{"compound": "CaCN2", "space_group": "Pnma", "method": "ML-r²SCAN", "hole effective mass m_p* [m0]": 1.64}
{"compound": "triclinic LiCr3GaP3Se2", "space_group": "P-1", "method": "ML-r²SCAN", "hole effective mass m_p* [m0]": 1.39}